Calculated results with some random noise added

monoclinic HfO2, N on O's site next to a vacancy of O; approximate HSE06; binding energy of the -1 complex: 0.36 eV
Hf0.5Zr0.5O2 in hafnia's polar orthorhombic form, with Hf and Zr in alternate (001) planes, Al on the Zr site next to a N_O substitution; approximate HSE06; stabilization energy of the pair in Al_Zr(-1) + N_O(0) → Al_Zr–N_O(-1): 0.42 eV
β-Ga2O3, C_O-Zn_Ga complex; approximate HSE06; energy released by the reaction C_O(-1) + Zn_Ga(-1) → C_O–Zn_Ga(-2): -0.75 eV
wurtzite GaN (P63mc), nearest-neighbor pair of lithium at a gallium site and arsenic in place of one nitrogen atom; approximate HSE06 (remark: As_N–Li_Ga can rearrange into a lower defect); binding energy with pair and constituents neutral: 2.5 eV
sapphire (Al2O3), C_O-Ti_Al complex; approximate HSE06 (remark: C_O–Ti_Al(+5) may not be converged; C_O(+4) may not be converged); association energy for C_O(+4) + Ti_Al(+1) → C_O–Ti_Al(+5): -1.24 eV
monoclinic ZrO2, complex of a Cl_O substitution and a strontium atom occupying a zirconium site; approximate HSE06; binding energy evaluated at mid-gap: 1.1 eV